Estimated by a model fitted to DFT

| Compound | Space group | System | Method | Remark | Result |
|---|---|---|---|---|---|
| baddeleyite-type hafnium oxide | - | vanadium interstitial next to the Fe interstitial | ML-estimated HSE06 | shallow levels aren't counted | (+6/+5) CTL above the VBM 1.22 eV |
| SiC | F-43m | indium migration by the vacancy mechanism, 3C, on C's site, paired with a vacancy of C, charge -1 | ML-predicted HSE06 | - | energy barrier for diffusion (excluding formation) 5.94 eV |